Compound, Symmetry, Case, Functional, Remark, Result
Ga19Ge53S7Te21 glass, -, -, ML-r2SCAN+D3, a learned potential made the glass, energy of formation -0.12 eV per atom
CsCuZnSe2, Cmme, -, ML-r2SCAN and r2SCAN+rVV10, -, εs 8.5
MoGa2As4, I-4, -, ML-rev-vdW-DF2, -, estimated electronic band gap 0.00 eV
PtCoO2(0001)/cubic La2O3(110), -, -, ML-r2SCAN+rVV10 with HSE06 band edges, this method failed a lab check, n-type SBH 2.12 eV
La2Cu2Ge2NH, P-4m2, -, ML-DFT (r2SCAN), -, electron-phonon resistivity at 300 K 28.8 μΩ-cm
Fe3CrO6, P-1, "(011) surface plane, from the bulk band edges", ML-DFT (r2SCAN), -, ionization energy 6.13 eV
amorphous ZrO2 with a crystalline Ta3HfC4 overlayer, -, -, ML-DFT (r2SCAN), a learned potential made the glass, unrelaxed work of separation 2.16 J/m²
YSbS3, P21/c, -, ML-r2SCANh, -, εs 16.5